At the ML-r2SCAN level, La2Al3In9O4 (R-3m) shows an elastic constant (C11) of 93 GPa. At the ML-r2SCAN+rVV10 with HSE06 band edges level, the point defect Fe_{La} in orthorhombic ZnLaAgSe₂S (Cmcm) (in the growth limit that most favours this defect) (remark: further charges may be stable) shows a formation energy with Fermi level at valence band top (charge -1) of 2.30 eV. At the ML-r2SCAN level, tetragonal Sr₄MgZn₁₈Cu₈Sn₈ (P4/mmm) shows a cohesive energy of 2.54 eV/atom. According to ML-r2SCAN, tetragonal Hf₃C₂Al (P4/mmm) has a net magnetic moment of 0.000 μB/atom. At the ML-r2SCAN with spin–orbit coupling level, Sr2CuO2Br (R-3m) shows a r2SCAN gap with the coupling of 2.86 eV. At the ML-r2SCAN with HSE06 band edges level, the point defect C_{O} in orthorhombic Ba₃Sr₄O₇ (Immm) (remark: further charges may be stable) shows a transition level below conduction band (+1/0) of 1.81 eV. According to ML-r2SCAN, tetragonal BaMg₄Rh₂ (P4₂/mnm) has an interband ε2 (2 eV) of 17.4. At the ML-r2SCAN level, V12In3Sb (Pmmm) shows a spin polarisation of current of -1 %.